Formula & Functional & Remark & Bond length (mean) [Å] \\
\hline
melt-quenched amorphous Nb$_{0.63}$Te$_{0.37}$O$_{2.315}$ & ML-r²SCAN+rVV10 & a learned potential made the glass & 1.96 \\
melt-quenched amorphous yttrium strontium oxynitride (Sr/(Y+Sr) = 0.38, N/(N+O) = 0.49) & ML-r²SCAN+rVV10 & a learned potential made the glass & 2.44 \\
amorphous B35Al30Mg20Si15 oxynitride with 6% N & ML-r²SCAN+rVV10 & a learned potential made the glass & 1.72 \\
melt-quenched amorphous Bi$_{0.94}$Mg$_{0.06}$O$_{1.47}$ & ML-r²SCAN+rVV10 & a learned potential made the glass & 2.25 \\
amorphous Al38Fe34Hf28 oxide & ML-r²SCAN+rVV10 & a learned potential made the glass & 1.98 \\
melt-quenched amorphous silicon calcium oxynitride (Ca/(Si+Ca) = 0.36, N/(N+O) = 0.22) & ML-r²SCAN+rVV10 & a learned potential made the glass & 2.01 \\
melt-quenched amorphous In$_{0.67}$Sn$_{0.19}$Zn$_{0.14}$O$_{1.53}$ & ML-r²SCAN+rVV10 & a learned potential made the glass & 2.12 \\
melt-quenched amorphous Ge$_{0.34}$As$_{0.18}$Se$_{0.24}$S$_{0.24}$ & ML-r²SCAN+rVV10 & a learned potential made the glass & 2.38 \\
melt-quenched amorphous Zn$_{0.74}$In$_{0.13}$Hf$_{0.09}$Sn$_{0.04}$O$_{1.195}$ & ML-r²SCAN+rVV10 & a learned potential made the glass & 2.03 \\
melt-quenched amorphous Hf$_{0.49}$Sn$_{0.25}$Te$_{0.26}$ & ML-r²SCAN+rVV10 & a learned potential made the glass & 2.92 \\
melt-quenched amorphous Al$_{0.47}$Si$_{0.33}$B$_{0.2}$O$_{1.665}$ & ML-r²SCAN+rVV10 & a learned potential made the glass & 1.67 \\
melt-quenched amorphous Al$_{0.48}$Zr$_{0.22}$Hf$_{0.21}$Si$_{0.09}$O$_{1.76}$ & ML-r²SCAN+rVV10 & a learned potential made the glass & 1.96 \\
melt-quenched amorphous Y$_{0.46}$Al$_{0.44}$La$_{0.1}$O$_{1.5}$ & ML-r²SCAN+rVV10 & a learned potential made the glass & 2.15 \\
amorphous Al38Si30Co27La5 oxide & ML-r²SCAN+rVV10 & a learned potential made the glass & 1.85 \\
amorphous Co75B16Si5Al4 & ML-r²SCAN & a learned potential made the glass & 2.43 \\
melt-quenched amorphous Al$_{0.64}$La$_{0.31}$Ti$_{0.05}$O$_{1.525}$ & ML-r²SCAN+rVV10 & a learned potential made the glass & 2.10 \\
melt-quenched amorphous Hf$_{0.52}$La$_{0.27}$Zr$_{0.21}$O$_{1.865}$ & ML-r²SCAN+rVV10 & a learned potential made the glass & 2.23 \\
amorphous Ga86N14 oxynitride with 37% N & ML-r²SCAN+rVV10 & a learned potential made the glass & 1.92 \\
amorphous Hf77Lu17La6 oxide & ML-r²SCAN+rVV10 & a learned potential made the glass & 2.16 \\
amorphous Ge18Sb5Se47Te30 & ML-r²SCAN+rVV10 & a learned potential made the glass & 2.52 \\
melt-quenched amorphous silicon boron magnesium oxynitride (B/(Si+B+Mg) = 0.07, Mg/(Si+B+Mg) = 0.06, N/(N+O) = 0.74) & ML-r²SCAN+rVV10 & a learned potential made the glass & 1.73 \\
melt-quenched amorphous Ge$_{0.17}$Sb$_{0.42}$Te$_{0.41}$ & ML-r²SCAN+rVV10 & a learned potential made the glass & 2.82 \\
melt-quenched amorphous Al$_{0.46}$Zn$_{0.27}$In$_{0.27}$O$_{1.365}$ & ML-r²SCAN+rVV10 & a learned potential made the glass & 1.95 \\
a-Co$_{0.64}$Fe$_{0.26}$Mg$_{0.1}$ & ML-r²SCAN & a learned potential made the glass & 2.57 \\
glassy SiBAlOx (Si:B:Al = 58:27:15) & ML-r²SCAN+rVV10 & a learned potential made the glass & 1.58 \\
amorphous B36N48H16 at 3.070 g/cm³ & ML-r²SCAN+rVV10 & a learned potential made the glass & 1.49 \\
amorphous Hf66Sr21Mo13 oxynitride with 7% N & ML-r²SCAN+rVV10 & a learned potential made the glass & 2.20 \\
amorphous Hf80Y11Ge9 oxide & ML-r²SCAN+rVV10 & a learned potential made the glass & 2.11 \\
melt-quenched amorphous Sn$_{0.51}$In$_{0.29}$Zn$_{0.2}$O$_{1.66}$ & ML-r²SCAN+rVV10 & a learned potential made the glass & 2.08 \\
melt-quenched amorphous tantalum silicon boron oxynitride (Si/(Ta+Si+B) = 0.3, B/(Ta+Si+B) = 0.22, N/(N+O) = 0.39) & ML-r²SCAN+rVV10 & a learned potential made the glass & 1.84 \\
melt-quenched amorphous Al$_{0.56}$Ti$_{0.44}$O$_{1.72}$ & ML-r²SCAN+rVV10 & a learned potential made the glass & 1.88 \\
melt-quenched amorphous La$_{0.41}$B$_{0.27}$C$_{0.24}$N$_{0.08}$ (ρ = 2.850 g/cm³) & ML-r²SCAN+rVV10 & a learned potential made the glass & 2.37 \\